Rb2Cs2HgSb2 in R-3m by ML-r2SCAN+rVV10 -> atomisation energy per atom including spin-orbit effects 1.91 eV/atom
tetragonal Ni$_2$MoPt$_8$W$_5$ in P4mm by ML-r2SCAN -> atomisation energy per atom including spin-orbit effects 6.11 eV/atom
tetragonal Ba$_2$Ag$_3$AlGa$_4$ in P-4m2 by ML-r2SCAN -> atomisation energy per atom including spin-orbit effects 3.09 eV/atom
orthorhombic Fr$_2$CsH$_6$Cl$_9$ in Pbca by ML-r2SCAN+rVV10 -> atomisation energy per atom including spin-orbit effects 2.75 eV/atom